Machine-learning estimates, not calculations

Formula	Space group	Case	Theory	Result
monoclinic zirconium dioxide	P21/c, No. 14	F_i-S_O associate	ML-predicted hybrid DFT (HSE06)	pairing energy (S_O^4+ + F_i^- -> (S_O–F_i)^3+, > 0 is attractive) 2.21 eV
monoclinic IGZO	P2/m, No. 10	V_In-Sb_In associate, ordered alloy	ML-predicted hybrid DFT (HSE06)	pairing energy (Sb_In^2+ + V_In^3- -> (Sb_In–V_In)^-, > 0 is attractive) 2.26 eV
diamond cubic silicon	Fd-3m, No. 227	Mn_i-Bi_Si associate	surrogate hybrid DFT (HSE06)	pairing energy (p-type limit, EF = Ev, > 0 is attractive) -0.57 eV
ferroelectric orthorhombic hafnia	-	Y_Hf-Mn_Hf associate	surrogate hybrid DFT (HSE06)	pairing energy (Fermi level at the host's own trapped hole's level, > 0 is attractive) -0.2 eV
wurtzite AlN	P63mc	Ga on Al's site next to interstitial H	ML-estimated hybrid DFT (HSE06)	pairing energy (p-type limit, EF = Ev, > 0 is attractive) 0.16 eV
α-aluminum oxide	-	Fe_i-In_Al associate	estimated hybrid DFT (HSE06)	pairing energy (In_Al^0 + Fe_i^2+ -> (In_Al–Fe_i)^2+, > 0 is attractive) 0.16 eV
beta-gallium(III) oxide	-	Fe_i-Li_Ga associate	estimated hybrid DFT (HSE06)	pairing energy (Li_Ga^0 + Fe_i^2+ -> (Li_Ga–Fe_i)^2+, > 0 is attractive) 1.61 eV
4H-silicon carbide	P63mc, No. 186	Bi_Si-Be_Si associate	surrogate hybrid DFT (HSE06)	pairing energy (Be_Si^2- + Bi_Si^+ -> (Be_Si–Bi_Si)^-, > 0 is attractive) 1.25 eV
zincblende gallium arsenide	F-43m, No. 216	Si_As-Sb_Ga associate	estimated hybrid DFT (HSE06)	pairing energy (neutral pair from neutral constituents, > 0 is attractive) 2.27 eV
monoclinic ordered Hf0.5Zr0.5O2	Pc, No. 7	La_Hf-I_O associate, ordered alloy	ML-hybrid DFT (HSE06)	pairing energy (I_O^5+ + La_Hf^+ -> (I_O–La_Hf)^6+, > 0 is attractive) 1.18 eV
cubic indium(III) oxide	-	Li_i-Al_In associate	ML-estimated hybrid DFT (HSE06)	pairing energy (Al_In^0 + Li_i^+ -> (Al_In–Li_i)^+, > 0 is attractive) 0.2 eV
hexagonal gallium nitride	-	Mo_Ga-Cu_Ga associate	ML-predicted hybrid DFT (HSE06)	pairing energy (Cu_Ga^- + Mo_Ga^+ -> (Cu_Ga–Mo_Ga)^0, > 0 is attractive) 1.67 eV